# Values estimated by a neural network for real and hypothetical materials

[ML-r2SCAN] BaV₂F₁₂ (C2), Ba/V site exchange, charge: 0: energy to exchange two nearby atoms = 5.00 eV
[ML-r2SCAN] Sr₂B₂O₅ (Immm), B/Sr site exchange, charge: 0: energy to exchange two nearby atoms = 5.40 eV
[ML-r2SCAN] Ta₆Fe₅Ru (Cmmm), Fe/Ru site exchange, charge: 0: energy to exchange two nearby atoms = -0.21 eV
[ML-r2SCAN+rVV10] SrYBS₄ (P2₁/m), Sr/B site exchange, charge: 0: energy to exchange two nearby atoms = 4.60 eV
[ML-r2SCAN] Mg₃Ni₂B₃Sb₆Rh₁₃ (P3m1), Rh/Mg site exchange, charge: 0: energy to exchange two nearby atoms = 1.57 eV
[ML-r2SCAN] Sr3Zr5 (Cmcm), Zr and Sr on each other's sites, charge: 0: energy to exchange two nearby atoms = 1.22 eV
[ML-r2SCAN+rVV10] ZrP₂Se₇ (Fddd), P/Se site exchange, charge: 0: energy to exchange two nearby atoms = 2.62 eV
[ML-r2SCAN+rVV10] Pt2Sb3 (R-3m), Pt and Sb on each other's sites, charge: 0: energy to exchange two nearby atoms = 2.52 eV
[ML-r2SCAN] Mn₂Fe (C2/m), Fe/Mn site exchange, charge: 0: energy to exchange two nearby atoms = -0.16 eV
[ML-r2SCAN] Cu₂PdGa (P4/mmm), Cu/Ga site exchange, charge: 0: energy to exchange two nearby atoms = 0.24 eV
[ML-r2SCAN] Sb₃Ga₂ (P4/mbm), Ga/Sb site exchange, charge: 0: energy to exchange two nearby atoms = 1.03 eV
[ML-r2SCAN] NaSr₅Ti₄V₂N₁₂ (P4mm), Sr/V site exchange, charge: 0: energy to exchange two nearby atoms = 4.24 eV
[ML-r2SCAN] Ta₇Mo (Pmmm), Mo/Ta site exchange, charge: 0: energy to exchange two nearby atoms = -0.10 eV
[ML-r2SCAN] Tb₂Ni₃B₆ (Cmmm), B/Ni site exchange, charge: 0: energy to exchange two nearby atoms = 2.24 eV
[ML-r2SCAN] Sc₂TiRh₅O₂ (P4/mbm), Sc/Ti site exchange, charge: 0: energy to exchange two nearby atoms = 0.28 eV
[ML-r2SCAN] SbIr (P4/mmm), Ir and Sb on each other's sites, charge: 0: energy to exchange two nearby atoms = 2.76 eV
[ML-r2SCAN] Ta₂WB₂ (P4/mbm), Ta/B site exchange, charge: 0: energy to exchange two nearby atoms = 7.44 eV
[ML-r2SCAN] LiMgInO₃ (Imm2), In/Li site exchange, charge: 0: energy to exchange two nearby atoms = 0.85 eV
[ML-r2SCAN+rVV10] MoO₂ (P6₃/mmc), Mo/O site exchange, charge: 0: energy to exchange two nearby atoms = 12.43 eV
[ML-r2SCAN] BaPd₃In₂ (Cmcm), Pd/Ba site exchange, charge: 0: energy to exchange two nearby atoms = 3.02 eV
[ML-r2SCAN] Pd₅CrP (P4/mmm), Pd/Cr site exchange, charge: 0: energy to exchange two nearby atoms = 0.59 eV
[ML-r2SCAN] BaY10Sc6B4Pd2 (P4/mbm), Y and Sc on each other's sites, charge: 0: energy to exchange two nearby atoms = 0.10 eV
[ML-r2SCAN+rVV10] Y₈GeTe₃Se₃ (R3̄m), Ge/Te site exchange, charge: 0: energy to exchange two nearby atoms = 0.20 eV
[ML-r2SCAN] Zr₂CH (Fmm2), C/Zr site exchange, charge: 0: energy to exchange two nearby atoms = 11.13 eV
[ML-r2SCAN] Sr5Co5O17 (Pnnm), Co and Sr on each other's sites, charge: 0: energy to exchange two nearby atoms = 3.73 eV
[ML-r2SCAN] Ti₂IrPbAu (Pnnm), Pb/Ti site exchange, charge: 0: energy to exchange two nearby atoms = 1.56 eV
[ML-r2SCAN] SrMg2Ta4V8O31 (I213), Ta and Sr on each other's sites, charge: 0: energy to exchange two nearby atoms = 4.90 eV
[ML-r2SCAN] FeGa₄ (I4̄3d), Fe/Ga site exchange, charge: 0: energy to exchange two nearby atoms = 1.59 eV
[ML-r2SCAN+rVV10] Ag₃Bi₃Sb₂Se₉ (P2₁/m), Bi/Sb site exchange, charge: 0: energy to exchange two nearby atoms = -0.03 eV
[ML-r2SCAN+rVV10] LaTiSe₃ (Pnma), Ti/La site exchange, charge: 0: energy to exchange two nearby atoms = 2.61 eV
[ML-r2SCAN] LaMn2SiN (Cmcm), Mn and Si on each other's sites, charge: 0: energy to exchange two nearby atoms = 2.34 eV
[ML-r2SCAN] FeAl (Imma), Al/Fe site exchange, charge: 0: energy to exchange two nearby atoms = 0.84 eV